These calculated values have been blurred a little, so none is exact

wurtzite GaN, V_Ga-V_N complex
functional: approximate HSE06
binding energy of the pair in charge state +1: 2.02 eV

4H-SiC, complex of one Be atom in place of a host Si atom and an extra F atom between lattice sites at nearest-neighbour separation
functional: approximate HSE06
remark: Be_Si–F_i can rearrange into a lower defect
CBM-referenced depth of ε(-1/-3): 0.07 eV

baddeleyite-type HfO2, substitutional Si on the Hf site adjacent to Ti occupying one Hf site
functional: approximate HSE06
remark: Si_Hf–Ti_Hf(-4) may not be converged; some electrons of Si_Hf(-2) may be the host's own
energy lowering upon pairing, Si_Hf(-2) + Ti_Hf(-2) → Si_Hf–Ti_Hf(-4): -0.11 eV

β-Ga2O3, nearest-neighbor pair of Ge replacing a Ga atom and a C atom occupying an O site
functional: approximate HSE06
binding energy (positive if they attract) (C_O(-1) + Ge_Ga(+1) → C_O–Ge_Ga(0)): 0.79 eV